Surrogate-model predictions

{"compound": "diamond-cubic carbon", "space_group": "Fd-3m, no. 227", "system": "Te diffusing interstitially, q = 0", "method": "estimated HSE", "migration barrier [eV]": 5.93}